Neural-network predictions for materials that may not exist:

Q: What does ML-r2SCAN+U give for francium bismuth copper fluoride (Fr2BiCu3F11) (space group Pm, monoclinic)?
A: The predicted electronic band gap is 2.66 eV.

Q: What does ML-DFT-r2SCAN give for a (210) slab of SnRe2Al intermetallic (space group Fm-3m, cubic)?
A: The vacuum work function is 4.44 eV.

Task: estimate the ML-r2SCAN+rVV10 result for cubic LaS (100) grown on rhombohedral BaTiF6 (11-20) (remark: this method failed a lab check).
Answer: W_sep 0.99 J/m2

Task: estimate the ML-DFT-r2SCAN result for the (001) surface of ScMoAl2 (space group Cmcm).
Answer: specific surface energy 1.73 J/m2

Q: What does ML-r2SCAN with HSE06 band edges give for the N_{i} defect in C12H16N2O4 (space group P-1, triclinic) (in the growth limit that most favours this defect) (remark: further charges may be stable)?
A: The defect formation energy at mid-gap is 2.86 eV.

Q: What does ML-DFT-HSE06 give for the Er_{Zr} defect in zirconium(IV) sulfide (ZrS2) (space group R-3m, rhombohedral) (remark: further charges may be stable; 4f levels left out)?
A: The E(0/-1) - E_VBM is 0.01 eV.

Q: What does ML-r2SCAN+rVV10 give for glassy boron zinc oxide (B0.67Zn0.33O1.335) (remark: a learned potential made the glass)?
A: The mass density is 3.16 g/cm^3.

Task: estimate the ML-DFT-r2SCAN result for the interface between MgLa and Ge (110).
Answer: specific interface energy γ_i -1.85 J/m2

Q: What does ML-DFT-r2SCAN give for sodium vanadium selenide (NaVSe2) (space group P2/c, monoclinic)?
A: The predicted electronic band gap is 0.07 eV.

Q: What does ML-DFT-r2SCAN give for Sr3La2Zn intermetallic (space group P4/mmm, tetragonal)?
A: The bulk modulus B is 19.4 GPa.

Q: What does ML-DFT-r2SCAN give for Al2BTa (space group P4/mmm, tetragonal)?
A: The bulk modulus B is 178 GPa.

Task: estimate the ML-r2SCAN+D3 result for glassy Ge-Se-Si (37 at.% Se and 10 at.% Si, balance Ge) (remark: a learned potential made the glass).
Answer: energy of formation (E_form) -0.07 eV atom⁻¹

Task: estimate the ML-DFT-r2SCAN result for LiMg2PSb(101) (space group P21, monoclinic) (from the bulk band edges).
Answer: ionization potential (IP) 3.98 eV

Task: estimate the ML-r2SCAN+rVV10 with HSE06 band edges result for hexagonal YSi2 (10-11) on orthorhombic Ca2GeO4 (010) (remark: this method failed a lab check).
Answer: n-SBH 1.00 eV

Q: What does ML-DFT-HSE06 give for ordered Cs0.5Li1.5S (space group P-3m1, trigonal)?
A: The predicted electronic band gap is 3.75 eV.

Task: estimate the ML-r2SCAN+rVV10 result for the V_{N}^0 defect in Ge4N8SiTi (space group R-3m, rhombohedral) (N-rich regime).
Answer: formation energy E_f 2.30 eV

Q: What does ML-DFT-r2SCAN give for Li2MgIr intermetallic (space group P-43m, cubic)?
A: The resistivity ρ at 300 K is 11.8 μΩ·cm.

Task: estimate the ML-r2SCAN+rVV10 with HSE06 band edges result for a cubic BaF2 (111)/rhombohedral BaTiO3 (11-20) junction.
Answer: barrier height for holes going from BaF2 to BaTiO3 -2.79 eV

Task: estimate the ML-r2SCAN with HSE06 band edges result for the C_{Si} defect in manganese silicide (MnSi4) (space group Cc, monoclinic) (remark: further charges may be stable).
Answer: E(+1/0) - E_VBM 0.37 eV

Q: What does an ML model of the study of a defect (r2SCAN, against HSE06's band edges) give for interstitial H in GaAlO3 (space group R3c) (remark: further charges may be stable)?
A: The E_form (mid-gap Fermi level, growth conditions favoring the defect) is 1.15 eV.

Task: estimate the ML-r2SCAN+rVV10 result for glassy Se-Te-Ge (45 at.% Te and 8 at.% Ge, balance Se) (remark: a learned potential made the glass).
Answer: formation energy relative to the pure elements 0.04 eV atom⁻¹

Q: What does ML-DFT-r2SCAN give for Ca2Y3Mn2Si10C (space group P4/mmm)?
A: The resistivity ρ at 300 K is 74 μΩ·cm.

Q: What does ML-DFT-r2SCAN give for melt-quenched amorphous Fe-B-Nb-Mo (27 at.% B, 8 at.% Nb and 5 at.% Mo, balance Fe) (remark: a learned potential made the glass)?
A: The mass density is 7.52 g/cm^3.

Q: What does ML-DFT-r2SCAN give for gallium aluminum oxide (Ga2Al10O17) (space group R3m, rhombohedral)?
A: The enthalpy of formation is -3.02 eV atom⁻¹.